Predictions of a model fitted to DFT for known or invented materials (not calculations)

crystal; functional; result
In0.25Ga0.75As0.125Sb0.875/In0.5625Al0.4375As0.4375Sb0.5625 on AlP0.5Sb0.5(110); ML-HSE06 + SOC; estimated energy gap of In0.25Ga0.75As0.125Sb0.875 0.337 eV
CdMgSe (Cd content 75%)/CdSSe (Se content 56.25%) heterojunction, (001) orientation, at the in-plane lattice constant of InP0.875Sb0.125; ML-HSE06 + SOC; estimated energy gap of Cd0.75Mg0.25Se 1.82 eV
InGaP (In content 12.5%)/In0.1875Al0.1875Ga0.625P heterojunction, (001) orientation, at the in-plane lattice constant of GaP; ML-HSE06 + SOC; estimated energy gap of In0.125Ga0.875P 2.10 eV
In0.25Ga0.75Sb/In0.25Al0.75As on InP(001); ML-HSE06 + SOC; estimated energy gap of In0.25Ga0.75Sb 0.414 eV
In0.8125Al0.1875As0.1875P0.8125/Ge on In0.1875Al0.25Ga0.5625As(110); ML-HSE06 + SOC; estimated energy gap of In0.8125Al0.1875As0.1875P0.8125 1.61 eV
AlGaSb (Al content 31.25%)/InAsP (P content 50%) heterojunction, (001) orientation, at the in-plane lattice constant of GaSb; ML-HSE06 + SOC; estimated energy gap of Al0.3125Ga0.6875Sb 0.97 eV
In0.875Ga0.125As0.5Sb0.5/In0.3125Al0.6875As0.5625Sb0.4375 heterojunction, (001) orientation, at the in-plane lattice constant of In0.1875Al0.8125Sb; ML-HSE06 + SOC; estimated energy gap of In0.875Ga0.125As0.5Sb0.5 0.104 eV
InAlAs (In content 62.5%)/GaAsSb (Sb content 37.5%) heterojunction, (001) orientation, at the in-plane lattice constant of Si0.03125Ge0.96875; ML-HSE06 + SOC; estimated energy gap of In0.625Al0.375As 1.21 eV